Output of a DFT surrogate (not first-principles results).

Formula; Space group; System; Functional; Formation energy E_f [eV]
SrSc2Ni9; R-3m; neutral Sr vacancy, Sr-rich; ML-r²SCAN; 2.01
Dy2Pd2GaP3; Amm2; neutral Dy vacancy, Dy-rich; ML-r²SCAN; 4.90
CsNa5Mg2Si2S9; R-3, no. 148; neutral vacant S site, S-rich growth conditions; ML-r²SCAN; 3.24
potassium tetrafluoroiodate (KIF4); I4/mcm, no. 140; neutral vacant F site, F-rich growth conditions; ML-r²SCAN; 3.03
Li3Zn2SbO6; C2/m; neutral Li vacancy, Li-rich; ML-r²SCAN; 4.67
GaAsO3; P-1, no. 2; neutral vacant O site, O-rich growth conditions; ML-r²SCAN; 3.63
Sc3OsC4; Immm, no. 71; neutral vacant Sc site, Sc-rich growth conditions; ML-r²SCAN; 4.22
MgGaO(PO4); C2/c, no. 15; neutral vacant O site, O-rich growth conditions; ML-r²SCAN; 4.79